Estimates for ideal, clean interfaces

* Mo3Ge(100) (Pm-3n)/Si2CN4(100) (Aea2): ML-estimated r2SCAN+rVV10 (remark: this method failed a lab check: work of separation) work of separation 2 J/m²
* Ti6O(10-10) (P-31c)/AlN(10-10) (P63mc): ML-estimated r2SCAN+rVV10 (remark: this method failed a lab check: work of separation) work of separation 3.1 J/m²
* CrN(100) (Fm-3m)/KO(010) (Cmce): ML-estimated r2SCAN+rVV10 work of separation 0.6 J/m²
* FeAs2(101) (Pnnm)/Cu2ZnSiTe4(001) (I-42m): ML-estimated r2SCAN+rVV10 work of separation 1.1 J/m²
* HgPo(100) (Fm-3m)/HfSi2(010) (Cmcm): ML-estimated r2SCAN+rVV10 work of separation 2.3 J/m²
* TiAl(110) (P4/mmm)/TaO2(100) (P42/mnm): ML-estimated r2SCAN+rVV10 work of separation 2.2 J/m²
* Ti3Se4(10-10) (P63/m)/PtCoO2(11-20) (R-3m): ML-estimated r2SCAN+rVV10 work of separation 2.1 J/m²
* CrB(010) (Cmcm)/NiSb(0001) (P63/mmc): ML-estimated r2SCAN+rVV10 work of separation 4.2 J/m²
* Ni3N(0001) (P6322)/BaTe3(101) (P-421m): ML-estimated r2SCAN+rVV10 (remark: this method failed a lab check: work of separation) work of separation 2.2 J/m²
* Cmcm YGe(010) on R-3m PtTe(0001): ML-estimated r2SCAN+rVV10 work of separation 1.5 J/m²
* Pd4S(110) (P-421c)/SrGeO3(11-1) (C2/c): ML-estimated r2SCAN+rVV10 (remark: this method failed a lab check: work of separation) work of separation 1 J/m²
* Immm Nb3B4(001) on Pm-3m ScAl3(100): ML-estimated r2SCAN+rVV10 work of separation 3.5 J/m²
* Cmcm DyCl3(010) on Cmc21 Ag5SbS4(110): ML-estimated r2SCAN+rVV10 work of separation 0.2 J/m²
* Fe3O4(111) (Fd-3m)/RuAl(100) (Pm-3m): ML-estimated r2SCAN+rVV10 work of separation 4.1 J/m²
* YGe(010) (Cmcm)/Pd2B(010) (Pnnm): ML-estimated r2SCAN+rVV10 work of separation 2.6 J/m²
* Ta2Si(101) (I4/mcm)/Gd2BiO2(001) (I4/mmm): ML-estimated r2SCAN+rVV10 work of separation 2.6 J/m²
* P21/c Pd7Se2(001) on Fm-3m Au(111): ML-estimated r2SCAN+rVV10 work of separation 2.1 J/m²
* P63/mmc Ti2GaC(0001) on I-42d CuAlS2(103): ML-estimated r2SCAN+rVV10 (remark: this method failed a lab check: work of separation) work of separation 3.1 J/m²
* Cr3C(001) (Pnma)/Pt2Ge(10-10) (P-62m): ML-estimated r2SCAN+rVV10 work of separation 4.7 J/m²
* Fm-3m PtIn2(111) on Im-3m Na(111): ML-estimated r2SCAN+rVV10 work of separation 1.2 J/m²
* Mo5Si3(101) (I4/mcm)/ErMg(110) (Pm-3m): ML-estimated r2SCAN+rVV10 work of separation 3.1 J/m²
* Yb(100) (Fm-3m)/MnAl(001) (P4/mmm): ML-estimated r2SCAN+rVV10 work of separation 2.3 J/m²
* Mo2N(001) (I41/amd)/HfTe3(001) (P21/m): ML-estimated r2SCAN+rVV10 work of separation 1.6 J/m²
* MnS(100) (Fm-3m)/BaTiF6(10-10) (R-3m): ML-estimated r2SCAN+rVV10 work of separation 0.6 J/m²
* Fddd Sc2S3(001) on Pna21 LiB3O5(100): ML-estimated r2SCAN+rVV10 work of separation 1 J/m²
* Fe3Al(110) (Fm-3m)/ScAlN2(110) (Pmc21) [wurtzite (10-10)]: ML-estimated r2SCAN+rVV10 (remark: this method failed a lab check: work of separation) work of separation 2.3 J/m²
* LaMg3(110) (Fm-3m)/Ti5Si3(10-10) (P63/mcm): ML-estimated r2SCAN+rVV10 work of separation 2.8 J/m²
* ZnGeO3(0001) (R-3)/AlPO4(0001) (P3121): ML-estimated r2SCAN+rVV10 work of separation 1.9 J/m²
* SrS(100) (Fm-3m)/Rb2Te(111) (Fm-3m): ML-estimated r2SCAN+rVV10 work of separation 0.2 J/m²
* FePt(101) (P4/mmm)/CdZnTe2(100) (P-4m2) [zincblende (110)]: ML-estimated r2SCAN+rVV10 (remark: this method failed a lab check: work of separation) work of separation 1.3 J/m²
* ScB2(11-20) (P6/mmm)/Fe(111) (Im-3m): ML-estimated r2SCAN+rVV10 work of separation 3.9 J/m²
* InTe(111) (Fm-3m)/Pd3P2S8(0001) (P-3m1): ML-estimated r2SCAN+rVV10 (remark: this method failed a lab check: work of separation) work of separation 0.3 J/m²